Approximate values: calculated results with some random noise added.

Modelling migration of the S interstitial in monoclinic zirconium(IV) oxide (2- charge state) (remark: r2SCAN's barrier changed by +0.90 eV from the smaller supercell to the larger, so it may not be converged in the cell's size; The r2SCAN search in 240 sites also met a path whose top is at only about 1.1 eV) with approximate HSE, one finds that the Em in the (1 0 0) plane is 2.08 eV.
Checked the approximate r²SCAN Em (3D) for vacancy-assisted diffusion of substitutional Fe on Ga sites in gallium(III) antimonide (3- charge state, unpaired electrons: 5) and got about 1.20 eV.
Density functional theory with approximate r²SCAN puts the Em (3D) for Pd migration by the interstitial mechanism in GaAs (F-43m, zinc-blende, charge 0) at 0.1 eV.
Approximate HSE Em (3D) for vacancy-assisted diffusion of substitutional C on O sites in rutile titanium(IV) oxide (neutral charge state) (remark: The test that the top is a first-order saddle didn't settle): 1.60 eV.
Approximate HSE | Be migration by the vacancy mechanism in BN (F-43m, zinc-blende, on B's site, paired with a vacancy of B, charge -4) (remark: The guest and the vacancy have formal charges of one sign, so they may repel, and be kept together only by the definition) | Em (3D) | about 3.3 eV
Next is H migration by the interstitial mechanism in Y2O3 (Ia-3, bixbyite, charge -1) (remark: The lowest form's or the saddle's largest moves, in the smaller cell and then in HSE06, add up to over 0.8 Å, so HSE06's value is less sure), where approximate HSE puts the Em (3D) at about 1.7 eV.
Next is migration of the B interstitial in wurtzite beryllium monoxide (3+ charge state) (remark: r2SCAN's barrier changed by +0.32 eV from the smaller supercell to the larger, so it may not be converged in the cell's size), where approximate r²SCAN puts the Em (3D) at about 2.20 eV.
